Formula; Space group; System; Method; Remark; Result
NiSb2 (101) (Pnnm) deposited on ZnTe (100) (F-43m); -; -; ML-r2SCAN+rVV10 with HSE06 band edges; this method failed a lab check; φBn 1.6 eV
C; P63/mmc; dilute Si solute; ML-r2SCAN+rVV10; -; solution energy relative to the elemental solute 4.6 eV
BiCdK; P4/nmm; (0 0 1) slab; ML-RPBE; -; vacuum work function 2.3 eV
Mo3Al3Mg3La4N13; C2; -; ML-r2SCAN; -; CBM effective mass 1.7 mₑ
MgSc2Se4; Fd-3m; -; ML-r2SCAN+rVV10; without LO-TO splitting; highest-frequency Γ mode without LO–TO splitting 318 cm^-1
Os10Nb3Hf2Pd5; P-1; (1 0 0) slab; ML-PBEsol; -; vacuum work function 4.7 eV
amorphous Bi2O3-doped Nb2O5 (16 mol% Bi2O3); -; -; ML-r2SCAN; a learned potential made the glass; DC dielectric constant 26
LiCuMn2O4; C2/m; (110) surface; ML-r2SCAN; -; ionization potential 4.2 eV
amorphous Hf60Nb33Al7 oxide; -; -; ML-r2SCAN with HSE06's shift; "a learned potential made the glass; this method failed a lab check"; predicted optical band gap Eg from the Tauc plot 4.4 eV
Rh4Mg; P-1; -; ML-r2SCAN, from the Fermi surface; -; mean free-carrier plasma frequency ωpl 3.7 eV
niobium monoboride; P63/mmc; (20-23) slab; ML-r2SCAN; -; vacuum work function 3.9 eV
Co78Y22 amorphous alloy; -; -; ML-r2SCAN; a learned potential made the glass; ΔEf 0.0 eV/atom
Si0.09375Ge0.90625/In0.125Ga0.875As0.4375P0.5625 heterojunction grown on Si0.75Ge0.25(001); -; -; ML-HSE06+SOC; this method failed a lab check; electron barrier from Si0.09375Ge0.90625 into In0.125Ga0.875As0.4375P0.5625 0.1 eV
NaNbO3/YSc0.75In0.25O3 heterojunction grown on La0.5Bi0.5Al0.25In0.75O3(001); -; -; an ML model of a dielectric-dependent hybrid+SOC; this method failed a lab check; electron barrier from NaNbO3 into YSc0.75In0.25O3 3.2 eV
Ga5Mg; Cmmm; (111) surface; ML-r2SCAN; -; vacuum work function 4.0 eV
Cd2MgS3; Cmc21; -; ML-HSE06; without LO-TO splitting; highest-frequency Γ mode without LO–TO splitting 345 cm^-1
Cu2CaO4; Fd-3m; -; ML-r2SCAN+U; -; E_form -1.3 eV/atom
zirconium nitride fluoride; R-3m; -; ML-r2SCAN; -; CBM effective mass 0.9 mₑ
Ni2CaAs2; P4/nmm; (0 0 1) slab; ML-RPBE; -; ΔE_OH* (RPBE) -0.9 eV
Al0.75Ga0.25As/In0.0625Al0.9375As heterojunction grown on Hg0.625Mg0.375S(001); -; -; ML-HSE06+SOC; this method failed a lab check; electron barrier from Al0.75Ga0.25As into In0.0625Al0.9375As -0.1 eV
a-Se57Te23Al20; -; -; ML-r2SCAN+D3; a learned potential made the glass; formation energy E_f -0.3 eV/atom
a-Ta2O5-TiO2-SrO (molar ratio 44.9:33.3:21.7); -; -; ML-r2SCAN with HSE06's shift; "a learned potential made the glass; this method failed a lab check"; predicted optical band gap Eg from the Tauc plot 4.4 eV
bilayer Bi2Se3; -; -; ML-r2SCAN+rVV10; this method failed a lab check; work of adhesion 0.29 J m-2
BaNb2O6 (021) (C2221)/CsPbCl3 (100) (Pm-3m); -; -; ML-r2SCAN+rVV10; this method failed a lab check; interfacial work of separation 0.7 J m-2